compound  method  remark  Schottky barrier to the conduction band [eV]
ZrCr2/cadmium selenide (10-10) interface  ML-r²SCAN with HSE06 band edges  this method failed a lab check  -0.20
Gd3Si5/zinc sulfide (110) interface  ML-r²SCAN with HSE06 band edges  this method failed a lab check; 4f levels left out  1.16
Pd2B/silicon(100) interface  ML-r²SCAN with HSE06 band edges  this method failed a lab check  0.58
ScNi2Ga/gallium antimonide (110) interface  ML-r²SCAN with HSE06 band edges  this method failed a lab check  0.12
Sn on AlGaN2(000-1)  ML-r²SCAN with HSE06 band edges  this method failed a lab check  2.17
Au3In on CdZnTe2(001)  ML-r²SCAN with HSE06 band edges  this method failed a lab check  0.67
Au2Pb/InAlP2(001) interface  ML-r²SCAN with HSE06 band edges  this method failed a lab check  1.35
HfSn/cadmium selenide (000-1) interface  ML-r²SCAN with HSE06 band edges  this method failed a lab check  0.02